Rough figures, taken from calculations and perturbed at random

approximate HSE06 gives the F_i–As_Si complex in α-quartz silicon dioxide [P3_221, #154] a transition level below conduction band (+1/0) of 8.09 eV.